# Predictions of a model fitted to DFT for real and hypothetical materials (not first-principles results)

Crystal	Functional	Remark	Work of separation W<sub>sep</sub> [J/m^2]
P21/m HfTe3(001) on P6/mmm FeSn(20-21)	ML-r2SCAN+rVV10	this method failed a lab check	0.92
SrRuO<sub>3</sub>(100) (Pnma)/FeSi(110) (P2<sub>1</sub>3) stack	ML-r2SCAN+rVV10	this method failed a lab check	2.94
ZnSnAs<sub>2</sub>(110) (I-42d)/Zr<sub>5</sub>Al<sub>3</sub>C(10-10) (P6<sub>3</sub>/mcm) stack	ML-r2SCAN+rVV10	this method failed a lab check	2.22
RuAl(100) (Pm-3m)/ZrW<sub>2</sub>(110) (Fd-3m) stack	ML-r2SCAN+rVV10	this method failed a lab check	6.73